Machine-learning estimates, not calculations

According to ML-r2SCAN+rVV10, C2/m Ni3Sn4(001) on Pm-3m Fe4N(110) has a work of interfacial separation of 3.05 J m-2.
At the ML-r2SCAN+rVV10 level, a Pd(001) coating on MnP-structured PdSi(011) (remark: this method has passed no lab check, and failed one on pairs that react) shows a work of separation (WoS) of 3.9 J m-2.
According to ML-r2SCAN+rVV10, a film of Al(100) on Ca₂AsI(10-14) (remark: this method failed a lab check: work of separation) has a work of interfacial separation of 0.71 J m-2.
At the ML-r2SCAN+rVV10 level, a film of MoSi₂(110) on Nb(110) shows a work of interfacial separation of 4.69 J m-2.
According to ML-r2SCAN+rVV10, a film of WSi₂(110) on KYS₂(10-14) (remark: this method failed a lab check: work of separation) has a work of interfacial separation of 1.1 J m-2.
At the ML-r2SCAN+rVV10 level, a film of BaHBr(001) on Te₂SO₇(010) shows a work of interfacial separation of 0.24 J m-2.
At the ML-r2SCAN+rVV10 level, Fm-3m HoTe(100) on Fm-3m YSb(100) shows a work of interfacial separation of 1.24 J m-2.
At the ML-r2SCAN+rVV10 level, a La(001) coating on fluorite-structured CeO₂(110) (remark: this method failed a lab check: a work of adhesion's change between two substrates) shows a work of separation (WoS) of 2.33 J m-2.
According to ML-r2SCAN+rVV10, a film of Ac(111) on NbIr(110) has a work of interfacial separation of 2.98 J m-2.
At the ML-r2SCAN+rVV10 level, a film of Ag₃Sn(001) on Ti₂N(110) shows a work of interfacial separation of 3.24 J m-2.
At the ML-r2SCAN+rVV10 level, Pm-3m ScRh3(100) on I4/mmm TiGa3(001) shows a work of interfacial separation of 5.65 J m-2.
At the ML-r2SCAN+rVV10 level, a film of SiTe₂(10-10) on Cu(111) shows a work of interfacial separation of 1.28 J m-2.
According to ML-r2SCAN+rVV10, a film of HgIn(01-12) on Cd₂GeAs₄(001) (remark: this method failed a lab check: work of separation) has a work of interfacial separation of 0.72 J m-2.
According to ML-r2SCAN+rVV10, Pd(001) on Li2SiO3(100) (lithium metasilicate structure) (remark: this method failed a lab check: a work of adhesion's change between two substrates) has a work of separation (WoS) of 0.67 J m-2.
At the ML-r2SCAN+rVV10 level, a La(111) coating on cubic perovskite-structured KTaO₃(110) (remark: this method failed a lab check: a work of adhesion's change between two substrates) shows a work of separation (WoS) of 1.82 J m-2.
At the ML-r2SCAN+rVV10 level, a film of Pt₂Te₃(0001) on AlAs(111)A (remark: this method failed a lab check: work of separation) shows a work of interfacial separation of 0.64 J m-2.
According to ML-r2SCAN+rVV10, Cmce Ga(001) on Pmmn Ag3Sn(001) has a work of interfacial separation of 1.2 J m-2.
According to ML-r2SCAN+rVV10, a film of BiTaO₄(010) on CaPtF₆(01-12) has a work of interfacial separation of 0.27 J m-2.
According to ML-r2SCAN+rVV10, a film of TaIr₃(100) on BiOI(001) (remark: this method failed a lab check: work of separation) has a work of interfacial separation of 1.09 J m-2.
At the ML-r2SCAN+rVV10 level, P63mc CdBr2(0001) [4H polytype] on P63/mmc MoSe2(0001) shows a work of interfacial separation of 0.24 J m-2.
According to ML-r2SCAN+rVV10, P-3m1 ZrTe2(0001) on Pbam Ru5Si3(010) has a work of interfacial separation of 1.07 J m-2.
At the ML-r2SCAN+rVV10 level, a film of HfTe₂(0001) on Nb₅N₆(0001) shows a work of interfacial separation of 1.48 J m-2.
At the ML-r2SCAN+rVV10 level, a film of RhTe(10-10) on Cu₂ZnGeSe₄(101) (remark: this method failed a lab check: work of separation) shows a work of interfacial separation of 0.67 J m-2.
According to ML-r2SCAN+rVV10, a film of Tc(0001) on MoP(10-10) has a work of interfacial separation of 4.28 J m-2.